Estimates, from a fitted model

For each compound: ML-estimated bulk modulus K [GPa]; ML-estimated enthalpy of formation ΔH_f [eV/atom]; ML-estimated highest Raman-active frequency [cm^-1]; ML-estimated Debye temperature [kelvin]; ML-estimated melting temperature T_m [kelvin]
Gd3Ho2Bi3O12 = 97 -2.84 660 310 1755
In$_{3}$Nb$_{5}$Si = 148 -0.28 390 340 1855
Fe$_{2}$Ge$_{4}$As$_{6}$C = 74 -0.04 530 330 1003
Te$_{3}$CdP = 30.0 -0.19 410 150 864
Rh2Sn0.1Si0.9 = 224 -0.69 390 360 1777
In$_{0.76}$Bi$_{0.24}$ [#139] = 38.1 -0.06 100 100 393
Zn$_{0.96}$Cu$_{0.03}$Pb$_{0.01}$C$_{0.92}$P$_{0.08}$O$_{3}$ [#167] = 122 -1.70 1500 510 1131
YbH = 39.9 -0.52 650 250 1114
Cs3Fe2I9 [P63/mmc] = 11.1 -1.03 190 100 769
KBaF₃ = 40.1 -3.67 300 280 1324
Ti$_{7}$Sr$_{2}$O$_{16}$ = 147 -3.34 880 550 1862
Co$_{0.8}$Ba$_{0.2}$O = 89 -1.59 610 340 1649
Lu2AlC = 96 -0.58 540 310 1892
IrO = 285 -0.42 440 310 1739
PH2 = 6.3 0.00 2800 250 230
In6As [R-3m] = 40.3 -0.06 150 140 434